Neural-network predictions for real and hypothetical materials:

ML-r2SCAN+rVV10 with HSE06 band edges predicts that rhombohedral KPrO2(0001) covered by D022 NbGa3(001) (remark: this method failed a lab check; 4f levels left out) has a barrier height Φ_Bn of 4.34 eV.

ML-r²SCAN predicts that Mo and Se on each other's sites in Mo2Se3 in No. 11 (charge: 0) has a close anti-site pair energy of 5.60 eV.

ML-HSE predicts that Be4ZrP4 in No. 125 has an estimated bandgap of 0.11 eV.

ML-r2SCAN+rVV10 predicts that TiN(001) deposited on Y2SiO5(001) (X2 oxyorthosilicate type) (remark: this method failed a lab check) has an ideal work of separation of 1.10 J/m2.

ML-HSE predicts that Cs3Zn2In3Sb16 in No. 5 has an estimated bandgap of 1.11 eV.

ML-HSE06 + spin-orbit coupling predicts that the junction between In0.625Al0.375As0.9375Sb0.0625 and InGaAs (In fraction 0.875) on AlAs0.3125Sb0.6875(001) (remark: this method failed a lab check) has a valence band step from the second layer to the first layer of -0.09 eV.

ML-r²SCAN gives amorphous In73Si9P9Ti9 oxide (remark: a learned potential made the glass) a zero-frequency dielectric constant of 14.6.

ML-r²SCAN gives MnPd4In in Cmcm a heat of formation of -0.48 eV per atom.

ML-HSE predicts that BeNiGe2P4 in I-4 has a high-frequency dielectric constant of 12.5.

ML-r2SCAN with HSE06 band edges gives a missing As atom (v(As)) in half-Heusler HfCoAs (growth conditions giving the lowest defect formation energy) (remark: further charges may be stable) a formation energy for E_F in the middle of the band gap of 4.27 eV.

ML-HSE06 + spin-orbit coupling gives the junction between In0.375Al0.1875Ga0.4375As and In0.625Al0.125Ga0.25As0.0625P0.9375 on InAs(001) (remark: this method failed a lab check) a valence band step from the second layer to the first layer of 0.24 eV.

ML-r2SCAN+rVV10 gives Te and Se on each other's sites in W3MoTe2Se6 in No. 160 (charge: 0) a close anti-site pair energy of -0.09 eV.

ML-r²SCAN gives Ti6TlBi in No. 200 a heat of formation of -0.13 eV per atom.

ML-r²SCAN gives Ca4N2S in Pnma a r2SCAN-calculated ε_inf of 5.46.

ML-GGA-PBEsol gives GaSnSe2 in No. 156 a modulus of rigidity (G) of 11.9 GPa.

ML-r2SCAN+rVV10 predicts that S13H9BrO in No. 2 has an electron effective mass m* of 3.1 m₀.

ML-r2SCAN+rVV10 with HSE06 band edges gives monolayer GaS on Fe(110) (remark: this method failed a lab check) a barrier height Φ_Bn of 0.74 eV.

ML-r²SCAN gives the (111) surface plane of Y2Cu3Ge in No. 25 an E_surf of 1.20 J/m2.

ML-HSE gives Cs2CuO3 in No. 63 an estimated bandgap of 2.08 eV.

ML-r²SCAN predicts that the (210) surface of RaSi2O2N2 in Pbcn (from the bulk band edges) has an E_vac − E_VBM of 5.37 eV.

ML-r²SCAN gives Fe9Rh in No. 123 a bulk modulus B_0 of 186 GPa.

ML-RPBE predicts that the (30-2) surface plane of Mg2AlCr3S8 in No. 5 has a S adsorption energy (RPBE) of 0.08 eV.

ML-PBEsol + spin-orbit coupling predicts that ScB2 in I41/amd has an intrinsic resistivity at 300 K of 10.3 uOhm cm.

ML-r²SCAN gives Au9Si in No. 65 a bulk modulus B_0 of 140 GPa.